ML-r2SCAN gives IrMnCuSn [F-43m, No. 216] an abs. cross section per particle volume (small sphere in water, 700–1350 nm) of 8.48 μm²/μm³.
ML-r2SCAN predicts that Sr6La4Cu15As5 [Ama2, No. 40] has an abs. cross section per particle volume (small sphere in water, 700–1350 nm) of 6.62 μm²/μm³.
ML-r2SCAN predicts that LaRh2AlP [P4/nmm, No. 129] has an abs. cross section per particle volume (small sphere in water, 700–1350 nm) of 7.36 μm²/μm³.
ML-r2SCAN gives Ca2Ag4Pd5 [Fmmm, No. 69] an abs. cross section per particle volume (small sphere in water, 700–1350 nm) of 5.69 μm²/μm³.
ML-r2SCAN predicts that Y2NiPt3Ge4 [P-4m2, No. 115] has an abs. cross section per particle volume (small sphere in water, 700–1350 nm) of 6.86 μm²/μm³.
ML-r²SCAN+rVV10 gives Ba3Ca2Bi4 [C2/m] an abs. cross section per particle volume (small sphere in water, 700–1350 nm) of 1.62 μm²/μm³.
ML-r2SCAN gives Hf3Sn [P4/mmm, No. 123] an abs. cross section per particle volume (small sphere in water, 700–1350 nm) of 5.04 μm²/μm³.
ML-r2SCAN gives BaPt4Al [C2/m, No. 12] an abs. cross section per particle volume (small sphere in water, 700–1350 nm) of 4.81 μm²/μm³.
ML-r2SCAN predicts that CoPt6Ga [P4/mmm, No. 123] has an abs. cross section per particle volume (small sphere in water, 700–1350 nm) of 3.56 μm²/μm³.
ML-r2SCAN predicts that LaScAg [P4/nmm, No. 129] has an abs. cross section per particle volume (small sphere in water, 700–1350 nm) of 5.49 μm²/μm³.
ML-r2SCAN predicts that Ir5CuBi [P4/mmm, No. 123] has an abs. cross section per particle volume (small sphere in water, 700–1350 nm) of 2.57 μm²/μm³.
ML-r2SCAN gives La2FBe [P4/mmm, No. 123] an abs. cross section per particle volume (small sphere in water, 700–1350 nm) of 5.87 μm²/μm³.
ML-r2SCAN gives K3Si3Bi2Te6S2 [P4/mmm, No. 123] an abs. cross section per particle volume (small sphere in water, 700–1350 nm) of 5.04 μm²/μm³.
ML-r2SCAN predicts that Ba2Mg3Ga [Cm, No. 8] has an abs. cross section per particle volume (small sphere in water, 700–1350 nm) of 6.26 μm²/μm³.
ML-r2SCAN predicts that Sc3NaS [Pnma, No. 62] has an abs. cross section per particle volume (small sphere in water, 700–1350 nm) of 7.77 μm²/μm³.
ML-r2SCAN predicts that Cu4AgBi [F-43m] has an abs. cross section per particle volume (small sphere in water, 700–1350 nm) of 2.93 μm²/μm³.
ML-r²SCAN+rVV10 gives Cs2Ti5In9Sb2 [P4mm, No. 99] an abs. cross section per particle volume (small sphere in water, 700–1350 nm) of 4.46 μm²/μm³.
ML-r2SCAN predicts that Ti4Ag5Ga [P4/mmm, No. 123] has an abs. cross section per particle volume (small sphere in water, 700–1350 nm) of 5.64 μm²/μm³.
ML-r2SCAN predicts that Sc4Mg3Ni [P4/mmm, No. 123] has an abs. cross section per particle volume (small sphere in water, 700–1350 nm) of 7.33 μm²/μm³.
ML-r2SCAN predicts that Cu5Ni14SnAu2 [I-4m2, No. 119] has an abs. cross section per particle volume (small sphere in water, 700–1350 nm) of 3.95 μm²/μm³.
ML-r2SCAN predicts that Pt4CuZn5 [P4/mmm, No. 123] has an abs. cross section per particle volume (small sphere in water, 700–1350 nm) of 4.45 μm²/μm³.
ML-r2SCAN predicts that Pt3CuZn [Pmm2, No. 25] has an abs. cross section per particle volume (small sphere in water, 700–1350 nm) of 3.74 μm²/μm³.
ML-r2SCAN predicts that NbMg3Ni [P21/m, No. 11] has an abs. cross section per particle volume (small sphere in water, 700–1350 nm) of 4.50 μm²/μm³.
ML-r2SCAN predicts that Ge3Rh7Zn2 [P3m1, No. 156] has an abs. cross section per particle volume (small sphere in water, 700–1350 nm) of 4.47 μm²/μm³.